Wherever a method is named below, the value is a machine-learned estimate of what it would give, not a calculation or measurement. Some random noise has been added.

The predicted bulk-to-interface segregation energy for Ga substituting for Si at the a-Dy0.6Hf0.4O1.7/SiGe3(001) interface (remark: an idealized interface; a learned potential made the glass), using surrogate r²SCAN, is -0.2 eV.
When a single N interstitial at the Si(110) face beneath a layer of HfRu (remark: an idealized interface) is treated with surrogate r²SCAN, the interfacial segregation energy is about -3.2 eV.
For one Sn atom in place of a host Si atom at the interface of Ti3Pd5 on Si(110) (remark: an idealized interface), we find the surrogate r²SCAN minimum segregation energy (interface minus semiconductor interior, at the most favourable site) to be -0.31 eV.
Surrogate r²SCAN predicts the dopant segregation energy (positive if the dopant prefers the semiconductor interior to every interface site) for Sb on a host lattice site sitting between the Ti2Pd (relaxed from COD 1522585) film and the SiGe(001) surface (remark: an idealized interface) to be -1.3 eV.
